Estimates, from a fitted model

# ML-estimated highest zone-center phonon frequency [meV]; ML-estimated volume per atom [Å³]
RbB(NH2)4 = 480 10.09
MnSc2O4 (Fd-3m) = 81 12.16
GaSn4S8 = 45 23.6
CaTi2(BO4)2 = 150 10.69
Ca11Si2N10 (P42/mnm) = 110 15.72
SrCdFeF7 (C2/c) = 71 13.99
NaCo0.49Sn1.51O4 = 90 12.25
Li5BiS3Cl2 = 53 19.24
Zr0.94Sc0.06Ru (Pm-3m) = 29 17.20
SmSb2Pd (P4/nmm) = 22 23.6
FeTeCl = 38 23.3
MnHS2 = 220 16.70
P0.14GaAs0.86 = 43 22.2
Ca3P1.7Cr0.3O8 (P21/c) = 140 12.77
CdSiSb2 (I-42d) = 42 29.2
Ir0.9Pt0.1 = 24 14.22
Ge0.86N0.14 = 71 19.61
Ta0.95Mn0.05Si2 = 52 14.36
Cs2Mn3P4H4O16 = 270 13.25
Li2MnWO6 = 110 9.88
Nd11V4O26 = 99 14.08
KRb2CrH6 (Fm-3m) = 190 17.80
Rb3Hg0.3Cd1.7Cl7 = 35 29.8
K3VO3Se = 110 21.7
Ba6Yb2Sn4O17 = 87 14.92
Rb3Bi2F9 = 56 18.24
ClRhS = 52 19.04
HoFe3(BO3)4 = 160 9.83
CaFeGeF = 45 16.38
AgTiNO = 93 12.33
K2Zn2O3 = 78 15.73
Rb2PdBr4 = 30 37.0